1. BiCoLa2O6 [C2/m]: ML-r2SCAN+U bandgap pressure coefficient α_P -7 meV/GPa
2. CaRb2IrF8 [P2/m]: ML-DFT-r2SCAN elastic stiffness C33 61 GPa